Approximate values from a learned model:

NbSc(HPO4)2 (P21/c, No. 14)
functional: ML-r2SCAN
predicted hydrostatic deformation potential of the lowest direct gap (dE/d ln V): -0.85 eV

RaVCa2O7 (I4/mmm)
functional: ML-r²SCAN+U
in-plane (ab) electron effective mass: 6.5 m_0

Sr6CdTa2O12 (C2/m, No. 12)
functional: ML-r2SCAN
me* (DOS): 1.32 m_0

YPdAg (Pnma, No. 62)
functional: ML-r2SCAN
reflectivity (450 nm): 44.6 %

Y2VZn3 (P4/mmm)
functional: ML-r2SCAN
stiffness coefficient c33: 113 GPa

GaGeAsSe (P3m1, No. 156)
functional: ML-r²SCAN and r²SCAN+rVV10
refractive index: 3.03

amorphous Si0.75Nb0.25O0.83N0.86
functional: ML-r²SCAN with HSE06's shift
remark: a learned potential made the glass; this method failed a lab check
index of refraction (n) for 633 nm light: 2.021

MgCoGa4O8 (Cm, No. 8)
functional: ML-r²SCAN+U
hole DOS effective mass: 11.4 m_0

Tm2Ni12As7 (P-6, No. 174)
functional: ML-r2SCAN
D(EF): 0.515 per eV per atom

Sb8S3O4F48 (P-1, No. 2)
functional: ML-HSE06
predicted direct band gap with SOC: 5.61 eV

FePN2 (I-42d, No. 122)
functional: ML-r2SCAN
hole polaron effective mass: 2.06 m_0

Li2ZnGeSe4 (I-4, No. 82)
functional: ML-r2SCAN
band gap Eg neglecting spin-orbit coupling (r2SCAN): 2.25 eV

ZnAg4Sn (C2/m, No. 12)
functional: ML-r2SCAN
reflectivity (650 nm): 76.2 %

YIn4Zn (P-31m, No. 162)
functional: ML-r2SCAN
visible light transmittance of a 10 nm film: 15.4 %

BaSiIrTe6 (P312, No. 149)
functional: ML-r2SCAN
stiffness coefficient c44: 13.8 GPa

amorphous Te59Ge33Ga8
functional: ML-r²SCAN+rVV10
remark: a learned potential made the glass
average bond distance: 2.683 Å